Estimated by a model fitted to DFT

Calculations on the Te_O–Kᵢ center in m-HfO₂ with ML-estimated HSE06 yield a binding energy Eb (isolated defects minus complex) for Fermi level at the host's own trapped hole's level of -1.68 eV. With ML-predicted r2SCAN, we obtain for zirconium diffusing interstitially in 4H-SiC in P6₃mc, no. 186 (2+ charge state) a migration barrier of 2.41 eV.